Approximate values from a learned model for real and hypothetical materials.

an ML model of a dielectric-dependent hybrid with spin–orbit coupling run on interface of β-Al₀.₅In₀.₂₅Ga₁.₂₅O₃ with β-AlIn₀.₂₅Ga₀.₇₅O₃, pseudomorphic on β-Al₀.₅In₀.₅GaO₃(−201) (remark: this method failed a lab check) finished: electron barrier from the first layer into the second = 0.3 eV
an ML model of a dielectric-dependent hybrid with spin–orbit coupling run on interface of Sr₀.₅Pb₀.₅TiO₃ with BaHf₀.₇₅Ge₀.₂₅O₃, pseudomorphic on SrTiO₃(001) (remark: this method failed a lab check) finished: electron barrier from the first layer into the second = 2.1 eV
an ML model of a dielectric-dependent hybrid with spin–orbit coupling run on interface of Ba₀.₅Pb₀.₅Hf₀.₂₅Sn₀.₇₅O₃ with lanthanum gallate, pseudomorphic on KTaO₃(001) (remark: this method failed a lab check) finished: electron barrier from the first layer into the second = 1.2 eV
an ML model of a dielectric-dependent hybrid with spin–orbit coupling run on interface of LaSc₀.₅In₀.₅O₃ with BaSn₀.₅Ge₀.₅O₃, pseudomorphic on KTaO₃(001) (remark: this method failed a lab check) finished: electron barrier from the first layer into the second = -4.0 eV
an ML model of a dielectric-dependent hybrid with spin–orbit coupling run on interface of β-Al₀.₇₅In₀.₂₅GaO₃ with β-Al₀.₅In₀.₅GaO₃, pseudomorphic on β-Al₀.₇₅Ga₁.₂₅O₃(010) (remark: this method failed a lab check) finished: electron barrier from the first layer into the second = -0.7 eV
an ML model of a dielectric-dependent hybrid with spin–orbit coupling run on interface of La₀.₅Bi₀.₅Al₀.₇₅Sc₀.₂₅O₃ with strontium titanate, pseudomorphic on AgTa₀.₂₅Sb₀.₇₅O₃(001) (remark: this method failed a lab check) finished: electron barrier from the first layer into the second = -0.8 eV
an ML model of a dielectric-dependent hybrid with spin–orbit coupling run on interface of β-(In₀.₁₂₅Ga₀.₈₇₅)₂O₃ with β-AlGaO₃, pseudomorphic on β-In₂O₃(010) (remark: this method failed a lab check) finished: electron barrier from the first layer into the second = 1.0 eV
an ML model of a dielectric-dependent hybrid with spin–orbit coupling run on interface of β-Al₀.₅In₀.₂₅Ga₁.₂₅O₃ with β-Al₁.₂₅In₀.₂₅Ga₀.₅O₃, pseudomorphic on β-Al₀.₇₅Ga₁.₂₅O₃(001) (remark: this method failed a lab check) finished: electron barrier from the first layer into the second = 0.5 eV
an ML model of a dielectric-dependent hybrid with spin–orbit coupling run on interface of sodium tantalate with calcium stannate, pseudomorphic on NaNbO₃(001) (remark: this method failed a lab check) finished: electron barrier from the first layer into the second = 0.4 eV
an ML model of a dielectric-dependent hybrid with spin–orbit coupling run on interface of Sr₀.₅Pb₀.₅HfO₃ with BiYO₃, pseudomorphic on LaAl₀.₅Sc₀.₅O₃(001) (remark: this method failed a lab check) finished: electron barrier from the first layer into the second = -0.1 eV
an ML model of a dielectric-dependent hybrid with spin–orbit coupling run on interface of β-Al₀.₇₅In₀.₅Ga₀.₇₅O₃ with β-Al₁.₅In₀.₂₅Ga₀.₂₅O₃, pseudomorphic on β-Al₀.₅Ga₁.₅O₃(001) (remark: this method failed a lab check) finished: electron barrier from the first layer into the second = 0.9 eV
an ML model of a dielectric-dependent hybrid with spin–orbit coupling run on SrZr0.5Hf0.5O3/Ba0.5Ca0.5SnO3 on K0.5Ag0.5TaO3(001) (remark: this method failed a lab check) finished: electron barrier from the first layer into the second = -2.2 eV
an ML model of a dielectric-dependent hybrid with spin–orbit coupling run on interface of β-(In₀.₁₂₅Ga₀.₈₇₅)₂O₃ with β-(Al₀.₇₅Ga₀.₂₅)₂O₃, pseudomorphic on β-AlGaO₃(010) (remark: this method failed a lab check) finished: electron barrier from the first layer into the second = 1.9 eV
an ML model of a dielectric-dependent hybrid with spin–orbit coupling run on interface of β-AlGaO₃ with β-(Al₀.₇₅In₀.₂₅)₂O₃, pseudomorphic on β-Ga₂O₃(010) (remark: this method failed a lab check) finished: electron barrier from the first layer into the second = -0.3 eV
an ML model of a dielectric-dependent hybrid with spin–orbit coupling run on interface of β-Al₀.₂₅In₀.₅Ga₁.₂₅O₃ with β-(Al₀.₇₅Ga₀.₂₅)₂O₃, pseudomorphic on β-Ga₂O₃(001) (remark: this method failed a lab check) finished: electron barrier from the first layer into the second = 1.4 eV
an ML model of a dielectric-dependent hybrid with spin–orbit coupling run on interface of potassium tantalate with SrZr₀.₅Hf₀.₅O₃, pseudomorphic on KTaO₃(001) (remark: this method failed a lab check) finished: electron barrier from the first layer into the second = 2.1 eV